Crystal; Functional; Remark; Static dielectric constant ε_0
glassy Hf-B-O (cation ratio Hf:B = 78:22); ML-r²SCAN; a learned potential made the glass; 15.9
glassy silicon zirconium aluminum oxide (Si0.68Zr0.28Al0.04O1.98); ML-r²SCAN; a learned potential made the glass; 6.73
glassy Ge-As-Se (25 at.% As and 19 at.% Se, balance Ge); ML-r²SCAN; a learned potential made the glass; 21.6
amorphous Al64Si21Y15 oxide; ML-r²SCAN; a learned potential made the glass; 8.8
glassy Hf-Si-Ti-O (cation ratio Hf:Si:Ti = 62:33:5); ML-r²SCAN; a learned potential made the glass; 12.4
amorphous P42Al38Si20 oxide; ML-r²SCAN; a learned potential made the glass; 4.64
glassy Si0.802C0.198:H (4 at.% H, mass density 2.420 g cm⁻³); ML-r²SCAN; a learned potential made the glass; 17.3
amorphous Si81Zr19 oxynitride with 25% N; ML-r²SCAN; a learned potential made the glass; 7.11
glassy In-Hf-Zr-O (cation ratio In:Hf:Zr = 82:11:7); ML-r²SCAN; a learned potential made the glass; 17.4
glassy magnesium hafnium oxide (Mg0.55Hf0.45O1.45); ML-r²SCAN; a learned potential made the glass; 15.1
glassy zirconium hafnium yttrium titanium oxide (Zr0.73Hf0.14Y0.09Ti0.04O1.955); ML-r²SCAN; a learned potential made the glass; 23.1
glassy Si0.63C0.37:H (8 at.% H, mass density 2.175 g cm⁻³); ML-r²SCAN; a learned potential made the glass; 12.7
glassy Zr-doped GeO2 (18 cation % Zr); ML-r²SCAN; a learned potential made the glass; 7.7
amorphous Ge50Zn41In9 oxide; ML-r²SCAN; a learned potential made the glass; 10.6
glassy tantalum lead silicon oxide (Ta0.62Pb0.26Si0.12O2.05); ML-r²SCAN; a learned potential made the glass; 17.5
glassy niobium yttrium lanthanum oxide (Nb0.66Y0.22La0.12O2.16); ML-r²SCAN; a learned potential made the glass; 22.2
glassy calcium barium titanium silicon oxide (Ca0.54Ba0.18Ti0.18Si0.1O1.28); ML-r²SCAN; a learned potential made the glass; 14.1
glassy tantalum zirconium silicon oxide (Ta0.44Zr0.42Si0.14O2.22); ML-r²SCAN; a learned potential made the glass; 17.2
glassy tin zinc gallium aluminum oxide (Sn0.62Zn0.16Ga0.13Al0.09O1.73); ML-r²SCAN; a learned potential made the glass; 13.9
glassy hafnium lead scandium oxide (Hf0.54Pb0.36Sc0.1O1.59); ML-r²SCAN; a learned potential made the glass; 21.0
amorphous Sb5Te46S49; ML-r²SCAN; a learned potential made the glass; 22.2
glassy yttrium aluminum silicon oxide (Y0.53Al0.42Si0.05O1.525); ML-r²SCAN; a learned potential made the glass; 13.6
amorphous Si69W31 oxynitride with 47% N; ML-r²SCAN; a learned potential made the glass; 8.9
glassy Al-Ti-O (cation ratio Al:Ti = 91:9); ML-r²SCAN; a learned potential made the glass; 9.7